This document contains no calculations or measurements, only machine-learned estimates of what each named method would give. Some random noise has been added.

As for interstitial Fe at the buried interface of CuAl-covered Si(111) (remark: an idealized interface), the segregation energy per atom (most stable interface position minus a position inside the semiconductor) with surrogate r2SCAN comes out at about -2.23 eV.
The relaxed interfacial work of separation obtained with surrogate r2SCAN for W(110) in contact with WO2(111) (tugarinovite structure) across an interface containing Ti at an areal density of 5.5 nm^-2 (remark: not checked against measurements) is about 2.72 J/m2.
Q: What is the surrogate HSE06 neutral-pair binding energy for a defect pair in silicon with Sn on a host lattice site next to the Se-on-Si substitution? A: 0.3 eV.
In the surrogate HSE06 description of Zr at a site normally held by Hf in the first coordination shell of the As_O substitutional defect in hafnon, HfSiO4, the pair binding strength (energy by which the neutral pair lies below its separate neutral constituents) is -0.2 eV.
Method: surrogate HSE06; property: binding energy (separated minus paired, all defects neutral); structure: the 1NN complex of interstitial F with an interstitial W atom in SiGe (F-43m); value: 1.3 eV.
Here the film-substrate work of separation (including relaxation, with the impurity remaining on the surface where it is more stable) for Ni(001) on tetragonal zirconia-type ZrO2(101) with B impurities at 5.5e14 cm⁻² between them (remark: not checked against measurements) is given by surrogate r2SCAN as 1.1 J/m2.
The surrogate HSE06 binding energy for the Bi-on-Hf substitution and substitutional N on the O site on neighbouring sites in monoclinic HfO2 (remark: all defects neutral) is 3.22 eV.
With the surrogate r2SCAN functional, the dopant segregation energy for an extra B atom between lattice sites at the junction of Er2Pt and SiGe(110) (remark: an idealized interface) works out to -3.2 eV.
Next is a pair of adjacent defects in Ge (Fd-3m) comprising the Cr interstitial and Ag substituting for Ge, where surrogate HSE06 puts the complex binding energy (sum of the two neutral formation energies minus that of the neutral pair) at 1.55 eV.
In the surrogate HSE06 description of the Al2V cluster in Ge after capturing an extra Pt atom between lattice sites, the sequential binding energy (energy with which the preformed neutral cluster holds one further neutral interstitial) is about 4.2 eV.
We consider substitutional Re on the Si site and In at a site normally held by Ge on neighbouring sites in SiGe, ordered as zinc blende (the real alloy is random), for which the surrogate HSE06 neutral binding energy (referenced to the two isolated neutral defects, positive if pairing is favoured) is -0.03 eV.
In the case of the H_i defect paired with an extra Ta atom between lattice sites at nearest-neighbour distance in SiGe, the pairing energy (isolated neutral defects minus neutral pair, positive if bound) from surrogate HSE06 is about 1.54 eV.
The surrogate HSE06 prediction for the pairwise binding energy of Al2O3 (C2/m) containing the N interstitial and an interstitial S atom as nearest neighbours (remark: all defects neutral) is 2.9 eV.
Note that the surrogate HSE06 pair binding strength (energy by which the neutral pair lies below its separate neutral constituents) for the first-neighbour pair formed by substitutional Cu on the Si site and one N atom in place of a host C atom in 4H-SiC is about 3.5 eV.
